Estimates for ideal, clean interfaces

* tungsten(110) (Im3̄m)/BiAlO₃(112̄0) (R3c) stack: surrogate r²SCAN+rVV10 (remark: this method failed a lab check: work of separation) interfacial work of separation 3.34 J m⁻²
* niobium ditelluride (201̄) (C2/m)/AuZn(111) (Pm3̄m) stack: surrogate r²SCAN+rVV10 interfacial work of separation 0.92 J m⁻²
* P-43m Cu3TaSe4(110) on R-3c InF3(01-12): surrogate r²SCAN+rVV10 interfacial work of separation 0.57 J m⁻²
* titanium monoselenide (101̄0) (P6₃/mmc)/magnesium antimonate (100) (P4₂/mnm) stack: surrogate r²SCAN+rVV10 (remark: this method failed a lab check: work of separation) interfacial work of separation 2.15 J m⁻²
* VTc(111) (Pm3̄m)/niobium disilicide (0001) (P6₂22) stack: surrogate r²SCAN+rVV10 interfacial work of separation 4.52 J m⁻²
* strontium(111) in contact with C49-type hafnium disilicide (111): surrogate r²SCAN+rVV10 (remark: this method has passed no lab check, and failed one on pairs that react) interfacial work of separation 1.93 J m⁻²
* lithium(110) (Im3̄m)/boron(112̄0) (R3̄m) stack: surrogate r²SCAN+rVV10 (remark: this method failed a lab check: work of separation) interfacial work of separation 3.32 J m⁻²
* scandium(0001) in contact with antifluorite-type lithium oxide (111): surrogate r²SCAN+rVV10 (remark: this method failed a lab check: a work of adhesion's change between two substrates) interfacial work of separation 0.82 J m⁻²
* cadmium fluoride (111) (Fm3̄m)/silver tetrafluoroaurate (112) (I4/mcm) stack: surrogate r²SCAN+rVV10 interfacial work of separation 0.65 J m⁻²
* diplatinum silicide (101) (I4/mmm)/Ti₂AlN(0001) (P6₃/mmc) stack: surrogate r²SCAN+rVV10 interfacial work of separation 4.54 J m⁻²
* neodymium aluminate (101̄4) (R3̄c)/SiGe(110) (F4̄3m) stack: surrogate r²SCAN+rVV10 interfacial work of separation 1.61 J m⁻²
* ScNi₂(111) (Fd3̄m)/antimony telluride (0001) (R3̄m) stack: surrogate r²SCAN+rVV10 (remark: this method failed a lab check: work of separation) interfacial work of separation 2.18 J m⁻²